crystal, symmetry, case, functional, result
tetragonal Ti2MgPt2CuZn2, #115, -, ML-DFT-r2SCAN, ρ 9.9 g/cm³
KCsEuTaO5, P4/nmm, -, ML-r²SCAN shifted to the HSE06 gap, refractive index perpendicular to the c axis at 589 nm 1.84
cubic Zn3Mn, #223, -, ML-DFT-r2SCAN, ρ 7.15 g/cm³
triclinic C10H15Cl2CrO, #2, -, ML-r²SCAN+rVV10, elastic modulus c44 6.6 GPa
hexagonal Sr3SbN, #194, 300 K, ML-r²SCAN+rVV10, % of heat-carrying phonon scattering from 4ph processes 15.1
MgNi4O5, Immm, at 300 K, ML-r²SCAN+U, c-axis phonon thermal conductivity k_ph 29.5 W/m-K
hexagonal PtCu2, #191, -, ML-DFT-r2SCAN, plasma frequency along the direction where it is highest 7.08 eV
Zr2SeS5, Pm, -, ML-r²SCAN+rVV10, m_e* (DOS) 1.51 m_e